Formula & Space group & System & Theory & Remark & Result \\
\hline
InGa8Al2 & C2/m & - & ML-r2SCAN & - & predicted bandgap energy 0.00 eV \\
Ba2Ca7PtO11(001) surface & P-1 & from the bulk band edges & ML-r2SCAN & - & ionization potential 3.09 eV \\
Cr2ZrN4 & Pbcn & T = 300 K & ML-r2SCAN & - & κ_L (isotopically pure) 10.9 W/m·K \\
Re(0001)/single-layer MoTe2 junction & - & - & ML-r2SCAN+rVV10 with HSE06 band edges & this method failed a lab check & n-type Schottky barrier height 0.60 eV \\
AgAlTeSe & I212121 & Mg on the Al site (MgAl) & ML-r2SCAN+rVV10 with HSE06 band edges & further charges may be stable & (0/-) acceptor level above the valence band 0.12 eV \\
Ba2GaInS5 & Cmc21 & Ga-on-In antisite (GaIn) & ML-r2SCAN+rVV10 with HSE06 band edges & further charges may be stable & (+/0) donor level above the valence band 0.42 eV \\
hexagonal LaCu2(0001)/cubic AlP(100) & - & - & ML-r2SCAN+rVV10 with HSE06 band edges & this method failed a lab check & n-type Schottky barrier height 0.64 eV \\
Sc2MoIr & Fm-3m & - & ML-r2SCAN & - & B_0 144 GPa \\
amorphous Si82Al11Ta7 oxynitride with 30% N & - & - & ML-HSE06 & a learned potential made the glass & predicted bandgap with tail states 3.86 eV \\
PrGa2Zn2 & I4/mmm & (103) surface & ML-r2SCAN & - & surface energy γ 1.08 J m⁻² \\
LiLa4FeO8 & Cmmm & - & ML-r2SCAN+U & without LO-TO splitting & highest optical phonon frequency at Γ 703 cm^-1 \\
K(110) on B-ended HfB2(0001) (aluminium diboride structure) & - & - & ML-r2SCAN+rVV10 & this method failed a lab check & separation work 1.99 J m⁻² \\